Predictions of a model fitted to DFT for materials that may not exist

Compound	Theory	Valence offset (film less substrate) [eV]
CaTiO3(010)/Au2O3(010)	ML-r²SCAN+rVV10 with HSE06 band edges	-0.64
Ca2SnO4(010)/monoclinic HfO2(10-1)	ML-r²SCAN+rVV10 with HSE06 band edges	-0.23